Al8BSb6As3 in P1, Hg on Al's site, in the growth that favours it most
functional: ML-r²SCAN+rVV10 with HSE06 band edges
remark: further charges may be stable
formation energy with Fermi level in mid gap: 0.75 eV

ZnSiO3 in C2/c, V on Si's site, in the growth that favours it most
functional: ML-r²SCAN with HSE06 band edges
remark: further charges may be stable
formation energy with Fermi level in mid gap: 0.47 eV

rhombohedral CdAlAsSe in R3m, #160, Li_Cd defect
functional: an ML model of the study of a defect (r²SCAN+rVV10, against HSE06's band edges, with one trapped carrier's self-interaction removed)
remark: further charges may be stable
defect's formation energy in mid-gap, under the growth that favours it: 0.50 eV

orthorhombic Ba3Al2F12 in Pnnm, #58, H_i defect, in the growth limit that most favours this defect
functional: ML-r²SCAN with HSE06 band edges
remark: further charges may be stable
formation energy with Fermi level in mid gap: 1.27 eV

tetragonal AgCdBeBS4 in I-4, #82, N_S defect, in the growth limit that most favours this defect
functional: ML-r²SCAN+rVV10 with HSE06 band edges
remark: further charges may be stable
formation energy with Fermi level in mid gap: 2.58 eV

SrSnF6 in Fm-3m, F vacancy, in the growth that favours it most
functional: ML-r²SCAN with HSE06 band edges
remark: further charges may be stable
formation energy with Fermi level in mid gap: 0.69 eV

InAlN2 in Pna21, interstitial H
functional: an ML model of the study of a defect (r²SCAN, against HSE06's band edges)
remark: further charges may be stable
defect's formation energy in mid-gap, under the growth that favours it: 0.83 eV

rhombohedral Zn4Se3S in R3m, #160, N_Se defect, in the growth limit that most favours this defect
functional: ML-r²SCAN with HSE06 band edges
remark: further charges may be stable
formation energy with Fermi level in mid gap: 1.49 eV

CdZn4Te5 in P3m1, Br on Te's site
functional: an ML model of the study of a defect (r²SCAN+rVV10, against HSE06's band edges, with one trapped carrier's self-interaction removed)
remark: further charges may be stable
defect's formation energy in mid-gap, under the growth that favours it: 0.63 eV

Bi2SnF8 in C2/m, interstitial F, in the growth that favours it most
functional: ML-r²SCAN+rVV10 with HSE06 band edges
remark: further charges may be stable
formation energy with Fermi level in mid gap: -0.43 eV

trigonal CaHfTeO6 in P-31c, #163, Nb_Hf defect, in the growth limit that most favours this defect
functional: ML-r²SCAN with HSE06 band edges
remark: further charges may be stable
formation energy with Fermi level in mid gap: 0.84 eV

tetragonal Cu2InSbTe4 in I-4, #82, N_Te defect, in the growth limit that most favours this defect
functional: ML-r²SCAN with HSE06 band edges
remark: further charges may be stable
formation energy with Fermi level in mid gap: 2.63 eV